# Machine-learning estimates for materials that may not exist

Al5P3Te3 (P63), Al vacancy, in the growth that favours it most / ML-r²SCAN with HSE06 band edges (remark: further charges may be stable) / formation energy (EF = Eg/2) 1.85 eV
NaBa3SiS3 (Pban), V_Ba, in the growth that favours it most / ML-r²SCAN with HSE06 band edges (remark: further charges may be stable) / formation energy (EF = Eg/2) 1.80 eV
K2Te3 (Pnma), V_Te, in the growth that favours it most / ML-r²SCAN+rVV10 with HSE06 band edges (remark: further charges may be stable) / formation energy (EF = Eg/2) 0.57 eV
InAl7Sb8 (Cc), interstitial K / an ML model of the study of a defect (r²SCAN+rVV10, against HSE06's band edges) (remark: further charges may be stable) / ΔHf of the defect at EF = E_VBM + Eg/2 in its most favorable growth limit 2.38 eV
LaNbO4 (C2/c), O_i, in the growth that favours it most / ML-r²SCAN with HSE06 band edges (remark: further charges may be stable) / formation energy (EF = Eg/2) 1.81 eV
MgBeSn2P4 (I-4), interstitial P, in the growth that favours it most / ML-r²SCAN+rVV10 with HSE06 band edges (remark: further charges may be stable) / formation energy (EF = Eg/2) 2.55 eV
La2SiO5 (C2/c), O_i, in the growth that favours it most / ML-r²SCAN with HSE06 band edges (remark: further charges may be stable) / formation energy (EF = Eg/2) 1.37 eV
FeSbS (P21/c), Fe vacancy, in the growth that favours it most / ML-r²SCAN with HSE06 band edges (remark: further charges may be stable) / formation energy (EF = Eg/2) 1.78 eV
POBr3 (Pnma), P_Br, in the growth that favours it most / ML-r²SCAN+rVV10 with HSE06 band edges (remark: further charges may be stable) / formation energy (EF = Eg/2) 3.25 eV
NaGa5O8 (P4_332), H_i / an ML model of the study of a defect (r²SCAN, against HSE06's band edges) (remark: further charges may be stable) / ΔHf of the defect at EF = E_VBM + Eg/2 in its most favorable growth limit 0.12 eV
Cu3In2GaSe6 (C2), Mg_Cu / an ML model of the study of a defect (r²SCAN, against HSE06's band edges) (remark: further charges may be stable) / ΔHf of the defect at EF = E_VBM + Eg/2 in its most favorable growth limit 0.13 eV
HfS2 (R-3m), Al on Hf's site, in the growth that favours it most / ML-r²SCAN+rVV10 with HSE06 band edges (remark: further charges may be stable) / formation energy (EF = Eg/2) 0.93 eV